ML-hybrid DFT (HSE06) gives a neutral O vacancy in Ti2Ta2O9 [P2/m] (O-rich) a formation energy of 4.85 eV.
ML-hybrid DFT (HSE06) predicts that Ca3Cu2O5 [Immm, #71] has an electronic permittivity of 4.52.
ML-DFT (r2SCAN) predicts that the AlN(0001)–TaPt3 interface has an interface energy of 2.24 J/m².
ML-DFT (r2SCAN) predicts that Mg6AuZn2(10-12) surface [P-3m1, #164] has a work function of 3.82 eV.
ML-r2SCAN+rVV10 predicts that the (110) surface of YAl4Sb5 [Imm2] (from the bulk band edges) has an ionization potential of 4.81 eV.
ML-DFT (r2SCAN) predicts that PtAu(SO4)2 [I41/a, #88] has an electronic permittivity by r2SCAN of 4.84.
ML-DFT (r2SCAN) gives Zr5B4(110) surface [P-1, #2] a work function of 3.25 eV.
ML-DFT (r2SCAN) gives amorphous Ba0.4Si0.32Ta0.28O1.74 (remark: a learned potential made the glass) a static dielectric constant of 11.7.
ML-DFT (r2SCAN) predicts that a Mo electrode on a-ZrO2 (remark: a learned potential made the glass; this method failed a lab check) has an effective work function of 4.03 eV.
ML-r2SCAN+rVV10 gives a L12 VRh3(100)/cubic La2Hf2O7(110) junction (remark: this method failed a lab check) a work of separation of 1.30 J/m².
ML-r2SCAN+rVV10 with HSE06 band edges gives hexagonal CdS(10-10) on a monoclinic HfZrO4(001) [ferroelectric hafnia (100)] substrate a valence offset (film less substrate) of 2.10 eV.
ML-r2SCAN+rVV10 with HSE06 band edges gives tetragonal BaSrTi2O6(110) [perovskite (100)] on an orthorhombic CsPbBr3(010) substrate a valence offset (film less substrate) of -2.38 eV.
ML-hybrid DFT (HSE06) gives Sc4SbI5 [C2/m, #12] a predicted band gap of 0.00 eV.
ML-r2SCAN+rVV10 with HSE06 band edges predicts that the Cr(110)/YTaO4(010) interface has an electron barrier of 1.13 eV.
ML-r2SCAN+rVV10 gives C14H19NO2 [P21, #4] a bulk modulus of 12.1 GPa.
ML-HSE06+SOC gives Zn0.6875Cd0.3125Se/Sn0.25Ge0.75 on GaAs(001) (remark: this method failed a lab check) an electron barrier from the first layer into the second of 0.01 eV.
ML-DFT (r2SCAN) predicts that Ho4GaSiSbS10 [C2] has a hole mass of 2.80 m_e.
ML-r2SCAN+rVV10 gives amorphous Y0.47Al0.32Ti0.16Ta0.05OxNy (N/(N+O) = 0.25) (remark: a learned potential made the glass) a density of 4.69 g/cm³.
ML-r2SCAN with HSE06 band edges gives HfGe on GaN(10-10) (remark: this method failed a lab check) an electron barrier of 0.64 eV.
ML-r2SCAN+rVV10 gives Cd(0001) on TiSi2(010) (C54 structure) (remark: this method failed a lab check) a work of separation of 1.40 J/m².
ML-r2SCAN+rVV10 predicts that amorphous W40Al32Ti28 oxide (remark: a learned potential made the glass) has a density of 4.71 g/cm³.
ML-hybrid DFT (HSE06) predicts that the (010) face of K3O(NO2) [P2, #3] (from the bulk band edges) has an ionization potential of 2.80 eV.
ML-r2SCAN+rVV10 gives TaNi2Te2 (2L) (remark: this method failed a lab check) a work of separation of 0.371 J/m².
ML-r2SCAN+rVV10 with HSE06 band edges gives α-W(100)/tetragonal La2O2Te(103) (remark: this method failed a lab check) an electron barrier of 0.84 eV.